orthorhombic Ho₃Al₄ [Immm] / ML-r²SCAN / ΔEf: -0.49 eV/atom